Estimated by a model fitted to DFT

## α-SnO (space group P4/nmm), substitutional Sc on the Sn sublattice beside Sb at a Sn site
ML-HSE06 results
binding energy of the complex formed via Sb_Sn(+1) + Sc_Sn(+1) → Sb_Sn–Sc_Sn(+2): -0.1 eV

## zinc-blende GaP, K atom at an interstitial site beside Zn in place of one Ga atom
ML-HSE06 results
charge-neutral pair binding energy: 2.74 eV

## monoclinic HfO2, Cu_i-Cu_i complex
surrogate HSE06 results
charge-conserving binding energy for Cu_i(-1) + Cu_i(-1) → Cu_i–Cu_i(-2): 0.46 eV

## HfZrO4 (space group Pc), Si on Hf's site next to Ta on Zr's site, an ordered alloy
estimated HSE06 results
binding energy (positive if they attract) (Si_Hf(-2) + Ta_Zr(-3) → Si_Hf–Ta_Zr(-5)): -0.57 eV

## wurtzite ZnO, P replacing an O atom beside Li substituting for Zn
ML-HSE06 results
binding energy (positive if they attract) (Fermi level at the valence band's top): 4.21 eV

## zinc-blende ZnS, complex of Sn substituting for Zn and an O_i interstitial
estimated HSE06 results
binding energy, neutral complex from neutral partners: 2.25 eV

## rhombohedral LaAlO3 (space group R-3c), N at a site normally held by O next to the Re-on-La substitution
ML-predicted HSE06 results
energy gain upon N_O(+1) + Re_La(+4) → N_O–Re_La(+5): 0.42 eV

## α-Al2O3, N on O's site next to interstitial Na
ML-estimated HSE06 results
pair binding energy for a Fermi level at mid-gap: 0.72 eV

## wurtzite AlN (space group P63mc), O_N substitution paired with a K atom at an interstitial site
estimated HSE06 results
neutral complex dissociation energy: 2.05 eV

## alpha-GaN, complex of Zn in place of one Ga atom and a C atom at an interstitial site
ML-HSE06 results
energy released by the reaction Zn_Ga(-1) + C_i(+2) → Zn_Ga–C_i(+1): 1.82 eV

## rutile GeO2 (space group P42/mnm), single Mn atom replacing Ge directly beside the Y-on-Ge substitution
ML-HSE06 results
fixed-charge binding energy for Mn_Ge(+1) + Y_Ge(-1) → Mn_Ge–Y_Ge(0): 0.83 eV

## α-quartz SiO2, interstitial nitrogen beside an iron atom at an interstitial site
ML-HSE06 results
association energy for Fe_i(0) + N_i(-1) → Fe_i–N_i(-1): 0.73 eV